a-Zr0.82Si0.12Zn0.06O1.94 / ML-r2SCAN+rVV10 (remark: a learned potential made the glass) / formation energy: -3.5 eV/atom
a-Ta0.47B0.35Ge0.18O2.06 / ML-r2SCAN+rVV10 (remark: a learned potential made the glass) / formation energy: -2.6 eV/atom
amorphous lanthanum lutetium aluminum oxynitride (Lu/(La+Lu+Al) = 0.34, Al/(La+Lu+Al) = 0.11, N/(N+O) = 0.07) / ML-r2SCAN+rVV10 (remark: a learned potential made the glass) / formation energy: -3.5 eV/atom
amorphous Sn-Zn-Ga-O (cation ratio Sn:Zn:Ga = 56:34:10) / ML-r2SCAN+rVV10 (remark: a learned potential made the glass) / formation energy: -1.7 eV/atom
amorphous lanthanum yttrium oxynitride (Y/(La+Y) = 0.05, N/(N+O) = 0.5) / ML-r2SCAN+rVV10 (remark: a learned potential made the glass) / formation energy: -2.4 eV/atom
Fe0.79Co0.15B0.06 metallic glass / ML-r²SCAN (remark: a learned potential made the glass) / formation energy: 0.1 eV/atom
a-Al0.49W0.39P0.12O2.21 / ML-r2SCAN+rVV10 (remark: a learned potential made the glass) / formation energy: -2.6 eV/atom
a-Ge0.55Al0.3Sn0.15O1.85 / ML-r2SCAN+rVV10 (remark: a learned potential made the glass) / formation energy: -2.1 eV/atom
Fe0.67B0.22C0.11 metallic glass / ML-r²SCAN (remark: a learned potential made the glass) / formation energy: 0.1 eV/atom
a-In0.14Ge0.16Sb0.08Se0.62 / ML-r2SCAN+rVV10 (remark: a learned potential made the glass) / formation energy: -0.3 eV/atom
Co0.68Fe0.16B0.16 metallic glass / ML-r²SCAN (remark: a learned potential made the glass) / formation energy: 0.0 eV/atom
amorphous Ge14Te68Se18 / ML-r2SCAN+rVV10 (remark: a learned potential made the glass) / formation energy: 0.0 eV/atom
amorphous Zr93Ni7 oxynitride with 27% N / ML-r2SCAN+rVV10 (remark: a learned potential made the glass) / formation energy: -3.0 eV/atom
amorphous In97La3 oxynitride with 85% N / ML-r2SCAN+rVV10 (remark: a learned potential made the glass) / formation energy: -0.5 eV/atom
a-Ge0.3Sb0.22Te0.41Se0.07 / ML-r2SCAN+rVV10 (remark: a learned potential made the glass) / formation energy: 0.0 eV/atom
amorphous Fe72Ge9Mo14Cu5 / ML-r²SCAN (remark: a learned potential made the glass) / formation energy: 0.2 eV/atom
amorphous Al47Co28Si25 oxide / ML-r2SCAN+rVV10 (remark: a learned potential made the glass) / formation energy: -2.8 eV/atom
a-Ba0.69Hf0.16La0.08Si0.07O1.27 / ML-r2SCAN+rVV10 (remark: a learned potential made the glass) / formation energy: -3.2 eV/atom
amorphous Co38Y37Hf25 oxide / ML-r2SCAN+rVV10 (remark: a learned potential made the glass) / formation energy: -3.2 eV/atom
amorphous silicon-hydrogen (64 at.% Si and 36 at.% H, ρ = 2.042 g/cm³) / ML-r2SCAN+rVV10 (remark: a learned potential made the glass) / formation energy: 0.2 eV/atom
amorphous aluminum tungsten calcium oxynitride (W/(Al+W+Ca) = 0.3, Ca/(Al+W+Ca) = 0.11, N/(N+O) = 0.22) / ML-r2SCAN+rVV10 (remark: a learned potential made the glass) / formation energy: -2.5 eV/atom
a-B-C-Si (39 at.% C and 5 at.% Si, balance B, ρ = 1.824 g/cm³) / ML-r2SCAN+rVV10 (remark: a learned potential made the glass) / formation energy: 0.4 eV/atom
amorphous N66B17P10La7 oxide / ML-r2SCAN+rVV10 (remark: a learned potential made the glass) / formation energy: -1.7 eV/atom
a-Ta0.24Ge0.1Se0.66 / ML-r2SCAN+rVV10 (remark: a learned potential made the glass) / formation energy: -0.6 eV/atom
amorphous Ni63Ge37 oxide / ML-r2SCAN+rVV10 (remark: a learned potential made the glass) / formation energy: -1.7 eV/atom
a-Ga0.13Te0.21Se0.66 / ML-r2SCAN+rVV10 (remark: a learned potential made the glass) / formation energy: -0.1 eV/atom
a-Ti0.58Si0.42O2 / ML-r2SCAN+rVV10 (remark: a learned potential made the glass) / formation energy: -3.1 eV/atom
amorphous Hf-P-Si-Zr-O (cation ratio Hf:P:Si:Zr = 49:27:13:11) / ML-r2SCAN+rVV10 (remark: a learned potential made the glass) / formation energy: -3.3 eV/atom
a-Ga0.41Si0.12Te0.32S0.15 / ML-r2SCAN+rVV10 (remark: a learned potential made the glass) / formation energy: -0.3 eV/atom
a-Zn0.34Si0.47C0.19 (ρ = 1.988 g/cm³) / ML-r2SCAN+rVV10 (remark: a learned potential made the glass) / formation energy: 0.3 eV/atom
amorphous Al76Nb24 oxide / ML-r2SCAN+rVV10 (remark: a learned potential made the glass) / formation energy: -3.1 eV/atom
amorphous Te71Ta29 oxide / ML-r2SCAN+rVV10 (remark: a learned potential made the glass) / formation energy: -1.7 eV/atom